Surrogate-model predictions

Sn migration by the interstitial mechanism in YF3 [Pnma] (orthorhombic, charge 0) was studied in surrogate HSE06, where its migration barrier equals 0.66 eV. Within ML-estimated HSE06, Cu on Ca's site next to Sn on Ca's site in CaF2 [Fm-3m] (remark: shallow levels aren't counted) is found to have an E(3-/5-) - E_VBM of 9.29 eV. Within surrogate HSE06, a nearest-neighbor Mo_Zr–Te_O pair in zircon (ZrSiO₄) (remark: shallow levels aren't counted) is found to have an E_CBM - E(6+/5+) of 6.44 eV. A nearest-neighbor In_Ga–Clᵢ pair in zinc blende GaAs was studied in ML-estimated HSE06 (remark: shallow levels aren't counted), where its E(+/-) - E_VBM equals 0.69 eV. A nearest-neighbor Ge_Al–Sn_Al pair in alpha-Al₂O₃ [R-3c, rhombohedral] was studied in ML-estimated HSE06, where its binding energy of the complex ((Ge_Al-Sn_Al)²⁺ formed from Ge_Al⁺ + Sn_Al⁺, isolated defects minus complex) equals -0.45 eV. Ag on Si's site next to Ge on Si's site in diamond cubic Si [Fd-3m] was studied in ML-estimated HSE06, where its binding energy of the complex ((Ag_Si-Ge_Si)⁺ formed from Ag_Si⁺ + Ge_Si⁰, isolated defects minus complex) equals 0.14 eV. A nearest-neighbor Be_Si–Pd_Si pair in 4H-SiC was studied in ML-estimated HSE06, where its binding energy of the complex (Fermi energy at the valence band edge, isolated defects minus complex) equals 0.7 eV. Within ML-estimated HSE06, a nearest-neighbor Mg_Ga–V_N pair in wurtzite GaN [P6₃mc, hexagonal] is found to have a binding energy of the complex (Fermi energy at the conduction band edge, isolated defects minus complex) of 0.83 eV. Within surrogate HSE06, a nearest-neighbor Mn_W–N_S pair in tungstenite (WS₂) [P6₃/mmc, hexagonal] is found to have a binding energy of the complex ((Mn_W-N_S)²⁻ formed from Mn_W⁻ + N_S⁻, isolated defects minus complex) of -0.54 eV. A nearest-neighbor Be_C–Ru_C pair in cubic diamond (C) was studied in ML-predicted HSE06 (remark: shallow levels aren't counted), where its E(+/0) - E_VBM equals 1.71 eV. Within surrogate HSE06, a nearest-neighbor Be_Si–S_O pair in α-quartz SiO₂ is found to have a binding energy of the complex (neutral pair from neutral constituents, isolated defects minus complex) of 4.26 eV. Within surrogate HSE06, a nearest-neighbor V_Si–Naᵢ pair in β-Si₃N₄ (remark: shallow levels aren't counted) is found to have an E(2-/3-) - E_VBM of 2.48 eV. Within estimated r2SCAN, interstitial Co (Coᵢ) diffusion in wurtzite ZnO [P6₃mc, hexagonal] (net charge 0) is found to have a migration barrier of 0.48 eV. A nearest-neighbor As_Ti–Cuᵢ pair in rutile (TiO₂) was studied in ML-HSE06 (remark: shallow levels aren't counted), where its E_CBM - E(0/-) equals 0.19 eV. H migration by the vacancy mechanism in ZrN [Fm-3m] (rock-salt, on Zr's site, paired with a vacancy of Zr) was studied in ML-predicted r2SCAN, where its migration barrier equals 2.29 eV. Within ML-estimated HSE06, Sc on Zn's site next to Si on O's site in InGaZnO4 [P2/m] (an ordered alloy) (remark: shallow levels aren't counted) is found to have an E(5+/3+) - E_VBM of 1.09 eV. Mg on Ge's site next to interstitial N in zinc-blende SiGe [F-43m] (an ordered alloy) was studied in ML-estimated HSE06 (remark: shallow levels aren't counted), where its E_CBM - E(+/0) equals 0.86 eV. Within surrogate r2SCAN, interstitial W (Wᵢ) diffusion in zinc blende ZnTe [F-43m, cubic] (net charge 0) is found to have a migration barrier of 1.13 eV. Within ML-HSE06, a nearest-neighbor B_Al–Mnᵢ pair in wurtzite AlN is found to have a binding energy of the complex (Fermi energy at the valence band edge, isolated defects minus complex) of 0.9 eV. Vacancy-assisted diffusion of substitutional S on O sites in rutile GeO₂ [P4₂/mnm, tetragonal] (doubly positive) was studied in ML-predicted r2SCAN, where its migration barrier equals 2.46 eV. Within ML-predicted HSE06, Ga on Al's site next to interstitial Fe in zinc-blende AlAs [F-43m] (remark: shallow levels aren't counted) is found to have an E_CBM - E(2+/+) of 1.93 eV. Within ML-HSE06, a nearest-neighbor Cd_Hf–O_Hf pair in zircon-type HfSiO₄ is found to have a binding energy of the complex ((Cd_Hf-O_Hf)⁰ formed from Cd_Hf⁻ + O_Hf⁺, isolated defects minus complex) of 1.37 eV. A nearest-neighbor I_P–Mnᵢ pair in zinc blende InP [F-43m, cubic] was studied in estimated HSE06, where its binding energy of the complex (neutral pair from neutral constituents, isolated defects minus complex) equals 0.28 eV. Within estimated HSE06, a nearest-neighbor N_Se–Cᵢ pair in 2H-WSe₂ is found to have a binding energy of the complex (Fermi energy at the conduction band edge, isolated defects minus complex) of 1.33 eV.